Estimated by a model fitted to DFT

formula; space group; system; theory; result
zinc-blende SiGe; -; N_Ge-Sn_Ge complex, an ordered alloy; ML-HSE06; binding energy with the Fermi level at mid-gap 0.23 eV
CuAu-type InGaAs2; -; nearest-neighbour configuration of Ca on the In sublattice and an extra Cu atom between lattice sites, an ordered alloy; ML-predicted HSE06; binding energy (positive if they attract) (Ca_In(-1) + Cu_i(+1) → Ca_In–Cu_i(0)) 0.46 eV
wurtzite AlN; -; complex of an Ag atom occupying an Al site and Be on the Al site; ML-HSE06; binding energy of the complex formed via Ag_Al(-2) + Be_Al(-1) → Ag_Al–Be_Al(-3) -0.87 eV
bixbyite Sc2O3; -; Al atom occupying a Sc site beside substitutional Ag on the Sc sublattice; ML-estimated HSE06; binding energy (Fermi level at the conduction band's bottom) 0.16 eV
Si-I; -; interstitial Co next to interstitial Fe; ML-estimated HSE06; binding energy (positive if they attract) (Co_i(+1) + Fe_i(+1) → Co_i–Fe_i(+2)) -0.18 eV
c-In2O3; -; substitutional Be on the In site adjacent to the Fe interstitial; ML-estimated HSE06; complex binding energy for total charge +1 2.02 eV
α-Al2O3; -; complex of tin in place of one aluminum atom and a potassium atom at an interstitial site; ML-HSE06; binding energy in the neutral charge state 3.21 eV
wurtzite BeO; P63mc; one Re atom in place of a host Be atom in the first coordination shell of Se occupying one O site; ML-predicted HSE06; pair binding energy (Re_Be(+1) + Se_O(0) → Re_Be–Se_O(+1)) 0.91 eV
4H-SiC; -; Al_Si-Bi_C complex; estimated HSE06; binding energy for Al_Si(-1) + Bi_C(+2) → Al_Si–Bi_C(+1) 1.49 eV
anatase TiO2; I41/amd; Sc substituting for Ti beside a Nb atom occupying a Ti site; ML-estimated HSE06; binding energy of the neutral pair 2.91 eV
monoclinic HfO2; P21/c; Li in place of one Hf atom paired with a vacancy on the O site; ML-estimated HSE06; binding energy, neutral complex from neutral partners 6.77 eV
α-quartz SiO2; -; Ca on Si's site next to interstitial Na; estimated HSE06; binding energy for E_F pinned at the valence band's top -0.02 eV
monoclinic ZrO2; -; nearest-neighbor pair of a Fe_i interstitial and substitutional chlorine on the oxygen sublattice; ML-predicted HSE06; Fermi-level-dependent binding energy at the conduction band's bottom 0.58 eV
B4 ZnO; -; C on O's site next to interstitial Li; surrogate HSE06; binding energy (positive if they attract) (Fermi level at mid-gap) 0.2 eV
diamond-cubic Ge; Fd-3m; Au_Ge-F_i pair; surrogate HSE06; binding energy (positive if they attract) (between neutral defects) 0.71 eV
hexagonal La2O3; -; one K atom in an interstitial position directly beside the Li interstitial; surrogate HSE06; fixed-charge binding energy for K_i(+1) + Li_i(-1) → K_i–Li_i(0) 0.38 eV
Hf0.5Zr0.5O2 in hafnia's polar orthorhombic form, with Hf and Zr in alternate (001) planes; -; complex of Mg at a Zr site and a Na_i interstitial; ML-estimated HSE06; binding energy with the Fermi level at the host's own trapped hole's level 0.24 eV
zinc-blende AlAs; -; substitutional Cl on the As site with the Na_Al substitutional defect as its nearest neighbour; ML-HSE06; binding energy (Fermi level at mid-gap) 2.4 eV
hafnon (HfSiO4); -; nearest-neighbour configuration of Be at a site normally held by Si and an extra Co atom between lattice sites; surrogate HSE06; binding energy of the complex formed via Be_Si(0) + Co_i(+2) → Be_Si–Co_i(+2) 2.42 eV
BN; F-43m; Nb on B's site next to a vacancy of B; surrogate HSE06; binding energy of the pair in charge state +1 3.61 eV
tetragonal SrTiO3; -; complex of Fe on the Ti site and substitutional Si on the Sr sublattice; ML-HSE06; binding energy of the complex formed via Fe_Ti(+1) + Si_Sr(+2) + h⁺ → Fe_Ti–Si_Sr(+4) 0.11 eV
β-Si3N4; P63/m; Ca on Si's site next to Sr on Si's site; ML-predicted HSE06; charge-neutral pair binding energy 2.11 eV
rutile GeO2; -; I on O's site next to Si on Ge's site; ML-HSE06; pair binding energy for a Fermi level at mid-gap 0.07 eV
zinc-blende ZnSe; -; Hf on Zn's site next to In on Zn's site; surrogate HSE06; binding energy of the neutral pair 0.16 eV
rock-salt MgO; -; N on O's site next to interstitial Cl; estimated HSE06; energy lowering upon pairing, N_O(+1) + Cl_i(+1) → N_O–Cl_i(+2) 0.68 eV
monoclinic Ga2O3; -; Sc-on-Ga substitution and Fe at a site normally held by Ga side by side; surrogate HSE06; fixed-charge binding energy (q = +1) 0.11 eV
ZB GaAs; -; 1NN complex of Ge on the Ga sublattice with interstitial Mn; surrogate HSE06; binding energy of the neutral pair 0.14 eV
diamond; -; Ti atom occupying a C site beside an Al_C substitution; ML-estimated HSE06; neutral binding energy 1.54 eV
InGaZnO4; P2/m; nearest-neighbor pair of Nb substituting for Ga and Be at an In site, an ordered alloy; ML-estimated HSE06; pair binding energy at total charge +1 0.84 eV
cuprite Cu2O; -; C on Cu's site next to a vacancy of Cu; ML-estimated HSE06; Fermi-level-dependent binding energy at the valence band's top 0.83 eV
zinc-blende GaP; F-43m; nearest-neighbour configuration of Se at a site normally held by P and interstitial H; ML-estimated HSE06; Fermi-level-dependent binding energy at the valence band's top -0.46 eV
wurtzite GaN; -; one Li atom in place of a host Ga atom directly beside the Zr_Ga substitutional defect; surrogate HSE06; fixed-charge binding energy for Li_Ga(-2) + Zr_Ga(+1) → Li_Ga–Zr_Ga(-1) 1.19 eV